Estimates, from a fitted model

Columns: ML-estimated electrical resistivity [μΩ-cm]; ML-estimated volume per atom [Å³]; ML-estimated total thermal conductivity [W/(cm K)]
YInPd2, 29.6, 19.04, 0.270
CePd0.85Mn0.15Al3 (Cmcm, No. 63), 71, 19.14, 0.082
Zr0.58Hf0.42C0.82 (Fm-3m), 35.6, 13.84, 0.329
Ge1.7Si0.3SrZn2, 59, 20.3, 0.145
RbNi1.2Fe0.8Se2, 188, 22.4, 0.0218
Tb18Ni5Pd10, 85, 22.1, 0.070
BaHo6Ir2, 117, 28.0, 0.0267
Ta0.5Mo0.5C0.94, 70, 10.77, 0.281
Ni5Sb3, 36.3, 15.17, 0.228
Ba3PbN, 441, 34.4, 0.0075
YbTiCo11 (I4/mmm, No. 139), 40.7, 12.58, 0.206
Pt3Se4, 44.9, 19.62, 0.197
Ni0.25Ru0.75 (P6_3/mmc, No. 194), 13.1, 12.99, 0.64
Fe9Ge7Sb5, 181, 16.01, 0.052
CaLaBi3, 76, 31.9, 0.105
NdInCu4, 39.1, 16.11, 0.0190